Surrogate-model predictions

Calculations on aluminum on the gallium site next to interstitial carbon in monoclinic Ga2O3 with ML-estimated HSE06 yield an energy released by the reaction Al_Ga(0) + C_i(+1) → Al_Ga–C_i(+1) of -0.02 eV.
Calculations on the Fe-on-W substitution next to Ti on the W sublattice in bulk 2H-WS2 with ML-estimated HSE06 yield a binding energy (positive if they attract) (Fe_W(0) + Ti_W(0) → Fe_W–Ti_W(0)) of 0.09 eV.
With ML-HSE06, we obtain for C on Hf's site next to Ta on Hf's site in o-HfO2 in Pca21 a binding energy for all-neutral constituents of 1 eV.
With surrogate HSE06, we obtain for substitutional Si on the Al site directly beside Mo on the Al sublattice in wurtzite AlN in P63mc a charge-neutral pair binding energy of 1.66 eV.
Calculations on the first-neighbour pair formed by a single N interstitial and Mo on the Ga sublattice in wurtzite GaN with estimated HSE06 yield a charge-conserving binding energy for Mo_Ga(0) + N_i(0) → Mo_Ga–N_i(0) of 1.98 eV.
With ML-HSE06, we obtain for interstitial Cr beside N in place of one B atom in h-BN a binding energy (positive if they attract) (N_B(+1) + Cr_i(+1) → N_B–Cr_i(+2)) of 1.15 eV.
With surrogate HSE06, we obtain for Mg on Al's site next to Sn on Al's site in alpha-Al2O3 in R-3c a Fermi-level-dependent binding energy at the conduction band's bottom of -0.31 eV.
Calculations on the Mg_Y-Si_Y complex in cubic Y2O3 with estimated HSE06 yield a binding energy (positive if they attract) (Fermi level at the conduction band's bottom) of -0.09 eV.
Calculations on a nearest-neighbor pair of a Na atom occupying a Hf site and Ba at a Hf site in hafnon, HfSiO4 with ML-estimated HSE06 yield a stabilization energy of the pair in Ba_Hf(0) + Na_Hf(+1) → Ba_Hf–Na_Hf(+1) of 1.3 eV.
With ML-HSE06, we obtain for a Mg_Zr substitution next to an O interstitial in monoclinic ZrO2 in P21/c an energy gain upon Mg_Zr(-2) + O_i(-2) → Mg_Zr–O_i(-4) of -0.42 eV.
With ML-estimated HSE06, we obtain for As on the Ga site paired with substitutional Sc on the In sublattice in InGaZnO4 in P2/m (an ordered alloy) a binding energy (Fermi level at mid-gap) of 0.06 eV.
Calculations on a nearest-neighbor pair of Se substituting for O and a C_Si substitution in α-quartz SiO2 in P3221 with surrogate HSE06 yield a binding energy of the complex formed via C_Si(-2) + Se_O(0) → C_Si–Se_O(-2) of 2.1 eV.
Calculations on the nearest-neighbour pair of the Si interstitial and one Pd atom in place of a host Si atom in silicon with surrogate HSE06 yield a binding energy of the pair in charge state -1 of 2.36 eV.
With ML-predicted HSE06, we obtain for the Mg_Si-N_i complex in 4H-SiC in P63mc a stabilization energy of the pair in Mg_Si(0) + N_i(+1) → Mg_Si–N_i(+1) of 2 eV.
Calculations on a complex of one Co atom in an interstitial position and S on the O sublattice at nearest-neighbour separation in hexagonal La2O3 with ML-HSE06 yield a binding energy of the neutral pair of 0.4 eV.
Calculations on S on the O sublattice and an interstitial Co atom on neighbouring sites in Hf0.5Zr0.5O2 in hafnia's polar orthorhombic form, with Hf and Zr in alternate (001) planes with ML-estimated HSE06 yield a complex binding energy, S_O(0) + Co_i(+1) → S_O–Co_i(+1) of 0.4 eV.
With ML-estimated HSE06, we obtain for a nearest-neighbor pair of a Cu interstitial and a B_Si substitution in sinoite (Si2N2O) a binding energy of the neutral pair of 5.37 eV.
With ML-estimated HSE06, we obtain for the Si_Se-H_i complex in zinc-blende ZnSe a binding energy for Si_Se(0) + H_i(+1) → Si_Se–H_i(+1) of 0.93 eV.
Calculations on As in place of one Ga atom paired with interstitial Ni in zinc-blende GaAs with estimated HSE06 yield a neutral complex dissociation energy of 0.51 eV.
Calculations on a substitutional vanadium impurity adjacent to a Ni interstitial in diamond (C) with ML-predicted hybrid DFT (HSE06) yield a binding energy (positive if they attract) (vanadium_C(-1) + Ni_i(0) → vanadium_C–Ni_i(-1)) of 1.82 eV.
Calculations on the Te-on-O substitution immediately neighbouring the As_O substitutional defect in bixbyite In2O3 in Ia-3 with ML-estimated HSE06 yield a E_B (neutral) of 0.78 eV.
Calculations on O substituting for Ge paired with P at a Ge site in diamond-cubic Ge in Fd-3m with estimated HSE06 yield a fixed-charge binding energy for O_Ge(0) + P_Ge(+1) → O_Ge–P_Ge(+1) of 1.03 eV.
Calculations on the Br_F-Si_Ca pair in fluorite CaF2 with surrogate HSE06 yield a binding energy (attraction positive) for Br_F(-1) + Si_Ca(-2) + e⁻ → Br_F–Si_Ca(-4) of 1.62 eV.
With surrogate HSE06, we obtain for a complex of B substituting for Ge and N on the Si sublattice at nearest-neighbour separation in zinc-blende SiGe (an ordered alloy) a binding energy (positive if they attract) (B_Ge(-1) + N_Si(+1) → B_Ge–N_Si(0)) of 0.17 eV.